ML-r2SCAN gives SrLi2GeSe4 (Ama2, no. 40) an effective LO phonon energy ħω_LO of 26.1 meV. ML-r2SCAN+rVV10 and r2SCAN predicts that Ba2ZrTl2S7 (P21/m, no. 11) has an effective LO phonon energy ħω_LO of 25.7 meV. ML-r2SCAN gives Na8TiFeP8 (Fd-3m, no. 227) an effective LO phonon energy ħω_LO of 28.9 meV. ML-r2SCAN predicts that Li2Ti(IO3)6 (C2/m, no. 12) has an effective LO phonon energy ħω_LO of 56.2 meV. ML-r2SCAN predicts that BaLa2Si2O7Cl2 (P-1) has an effective LO phonon energy ħω_LO of 44.1 meV. ML-r2SCAN gives IrSb3 (Im-3, no. 204) an effective LO phonon energy ħω_LO of 21.1 meV. ML-r2SCAN predicts that Ba4Cu3SO10 (P42/m, no. 84) has an effective LO phonon energy ħω_LO of 43.3 meV. ML-r2SCAN gives Sr3Al2P4 (C2/c) an effective LO phonon energy ħω_LO of 31.9 meV. ML-r2SCAN+rVV10 and r2SCAN predicts that Sr2ZnAs2 (Ibam) has an effective LO phonon energy ħω_LO of 23.9 meV. ML-r2SCAN gives Li2GeF6 (Fdd2, no. 43) an effective LO phonon energy ħω_LO of 62.5 meV. ML-r2SCAN+rVV10 and r2SCAN gives UO(P2O7) (C2/m, no. 12) an effective LO phonon energy ħω_LO of 75.1 meV. ML-r2SCAN+rVV10 and r2SCAN predicts that Cu3AgP8 (P3m1) has an effective LO phonon energy ħω_LO of 18.9 meV. ML-r2SCAN gives AgMgFeF6 (P-31c, no. 163) an effective LO phonon energy ħω_LO of 43.3 meV. ML-r2SCAN gives BaSm2ZnO5 (Pnma, no. 62) an effective LO phonon energy ħω_LO of 58.0 meV. ML-r2SCAN predicts that Ta2Ni2O7 (C2/m) has an effective LO phonon energy ħω_LO of 67.5 meV. ML-r2SCAN predicts that Sr5CeThGaP7 (P2/m, no. 10) has an effective LO phonon energy ħω_LO of 30.8 meV. ML-r2SCAN gives Cd4MgF10 (I4/m, no. 87) an effective LO phonon energy ħω_LO of 46.6 meV. ML-r2SCAN predicts that Hf3SnO8 (P2, no. 3) has an effective LO phonon energy ħω_LO of 75.6 meV. ML-r2SCAN predicts that SmGaO3 (P-1) has an effective LO phonon energy ħω_LO of 60.1 meV. ML-r2SCAN predicts that Sr3ZnAl4O10 (Pca21, no. 29) has an effective LO phonon energy ħω_LO of 51.6 meV. ML-r2SCAN+rVV10 and r2SCAN gives CaMg2P2 (P-3m1, no. 164) an effective LO phonon energy ħω_LO of 43.1 meV. ML-r2SCAN gives Ba5Tm8Mg4O21 (I4/m, no. 87) an effective LO phonon energy ħω_LO of 59.4 meV. ML-r2SCAN predicts that KIO3 (R3c, no. 161) has an effective LO phonon energy ħω_LO of 33.2 meV. ML-r2SCAN gives KNaTe2F10 (Cmc21, no. 36) an effective LO phonon energy ħω_LO of 38.4 meV.